Estimates, from a fitted model

# ML-estimated highest optical phonon frequency [wavenumbers]; ML-estimated volume per atom [Å³]; ML-estimated thermal conductivity κ [W/(m K)]
KFeP | 390 21.9 6.8
Pt$_{0.85}$Pd$_{0.15}$ | 200 15.00 59
Sr$_{2}$Pt$_{0.4}$Pd$_{0.6}$O$_{4}$ | 610 13.95 2.18
VSrCrO$_{7}$ | 1000 14.24 1.92
Pb$_{0.43}$Sn$_{0.57}$Te | 39 32.3 1.86
K$_{2}$CoBr$_{4}$ [P4/mmm] | 230 32.7 1.00
Cs6ZrMnPd3F18 | 580 18.78 1.05
SrMg(OBr)$_{4}$·Br$_{2}$O | 710 22.7 0.99
ErSeI | 200 33.7 2.03
titanium diphosphide | 450 14.40 12.7
Co$_{2}$Cu$_{5}$P$_{4}$H$_{2}$O$_{18}$ | 2000 10.74 2.56
C$_{16}$H$_{8}$Cl$_{2}$Br$_{2}$O$_{2}$ | 3300 12.75 2.44
CeNiAs$_{2}$ | 240 19.39 7.3
Cu$_{2}$W$_{3}$O$_{8}$ | 810 11.25 3.62
Lu$_{3}$C$_{4}$ [P4/mnc] | 1100 13.50 11.9
Nd$_{0.01}$La$_{0.99}$MnAsO | 410 19.20 4.94